Approximate values from a learned model for real and hypothetical materials (not calculations):

Crystal	Functional	Remark	Work of separation [J/m²]
ZrGe (010) [Pnma] deposited on CuAl2 (110) [I4/mcm]	ML-r2SCAN+rVV10	this method failed a lab check	2.31
IrO2 (100) [P42/mnm] deposited on InAlAs2 (100) [P-4m2] [zincblende (110)]	ML-r2SCAN+rVV10	this method failed a lab check	2.62
TbZn (100) [Pm-3m] deposited on InGa3N4 (010) [Cm] [wurtzite (11-20)]	ML-r2SCAN+rVV10	this method failed a lab check	3.02
As2Te3 (100) [C2/m] deposited on ScSb (100) [Fm-3m]	ML-r2SCAN+rVV10	this method failed a lab check	0.38